Predictions of a model fitted to DFT for known or invented materials

Ca2Co4Mg5 (Fmmm, no. 69)
functional: ML-r2SCAN
ε2^inter(0.5 eV): 52

Ti5Ru (Cmcm, no. 63)
functional: ML-r2SCAN
ε2^inter(0.5 eV): 72